Compound; Space group; System; Method; Result
AcPO4; I41md, #109; temperature: 300; ML-r2SCAN; mean lattice thermal conductivity with one isotope of each element at 300 K by the Boltzmann equation in r2SCAN 2.82 W/(m K)
Li2GeP2IrSe7; P-1, #2; -; ML-r2SCAN; mean lattice thermal conductivity with one isotope of each element at 300 K by the Boltzmann equation in r2SCAN 0.93 W/(m K)
Zn(OH)2·H2O; P1, #1; at T = 300 K; ML-r2SCAN; isotopically pure lattice thermal conductivity 3.8 W/(m K)
TaBO4; I41/amd; -; ML-r2SCAN; mean lattice thermal conductivity with one isotope of each element at 300 K by the Boltzmann equation in r2SCAN 44 W/(m K)
Mg2ZrTiO6; Amm2; -; ML-r2SCAN; mean lattice thermal conductivity with one isotope of each element at 300 K by the Boltzmann equation in r2SCAN 8.3 W/(m K)
CaBe2Te3; Cmc21, #36; temperature: 300; ML-r2SCAN; mean lattice thermal conductivity with one isotope of each element at 300 K by the Boltzmann equation in r2SCAN 3.4 W/(m K)
SrCa3Ti4O12; Pm, #6; at T = 300 K; ML-r2SCAN+U; isotopically pure lattice thermal conductivity 2.99 W/(m K)
Ba4Na4La2O9; P63; -; ML-r2SCAN+rVV10; mean lattice thermal conductivity with one isotope of each element at 300 K by the Boltzmann equation in r2SCAN 1.47 W/(m K)
NaCoSn2O6; P-31m, #162; temperature: 300; ML-r2SCAN; mean lattice thermal conductivity with one isotope of each element at 300 K by the Boltzmann equation in r2SCAN 10.2 W/(m K)
Be7FeCu18Ge9S35; Cm, #8; temperature: 300; ML-r2SCAN; mean lattice thermal conductivity with one isotope of each element at 300 K by the Boltzmann equation in r2SCAN 6.1 W/(m K)
Nd2Zr2Zn2GeO10; Fd-3m; temperature: 300; ML-r2SCAN; mean lattice thermal conductivity with one isotope of each element at 300 K by the Boltzmann equation in r2SCAN 1.75 W/(m K)
K3GaAs2; Immm; temperature: 300; ML-r2SCAN+rVV10; mean lattice thermal conductivity with one isotope of each element at 300 K by the Boltzmann equation in r2SCAN 0.81 W/(m K)
Rb2SiTe3O12; R-3m; -; ML-r2SCAN; mean lattice thermal conductivity with one isotope of each element at 300 K by the Boltzmann equation in r2SCAN 4.0 W/(m K)
K2LiLuSb2; Ibam, #72; at T = 300 K; ML-r2SCAN; isotopically pure lattice thermal conductivity 1.60 W/(m K)
Zn3Cr6Ga3Co2Ni2O24; P1, #1; at T = 300 K; ML-r2SCAN+U; isotopically pure lattice thermal conductivity 11.6 W/(m K)
trihafnium tetranitride; R-3m, #166; at T = 300 K; ML-r2SCAN; isotopically pure lattice thermal conductivity 5.1 W/(m K)